Predictions of a model fitted to DFT for possibly hypothetical materials:

B_Li in NaLi₂As in Fm3̄m, cubic was studied in ML-DFT-HSE06 (remark: further charges may be stable), where its acceptor ionization energy (0/1-) equals 1.53 eV.

Ti₂Ga₃ in P4/m, tetragonal was studied in ML-DFT-r2SCAN, where its predicted bandgap equals 0.00 eV.

TiCa metallic glass (atomic ratio Ti:Ca = 63:37) was studied in ML-DFT-r2SCAN (remark: a learned potential made the glass), where its E_form equals 0.27 eV/atom.

ordered Ba₀.₇₅Ca₀.₂₅Mg in P4/mmm, tetragonal was studied in ML-DFT-r2SCAN, where its free-carrier plasma frequency equals 3.44 eV.